Estimates, from a fitted model

# ML-estimated room-temperature thermal conductivity [W/(m K)]
SrAg2Te2 = 0.62
ZnBi2Se4 = 0.78
YbGd3GePb3O14 = 1.8
AgTi3P2O14 = 2.8
HfCoN = 9
Li3Bi2IO4 = 1.2
Al2CdGeS6 = 1.5
CaAu0.9Cu2.1In3 (Pmmn, No. 59) = 37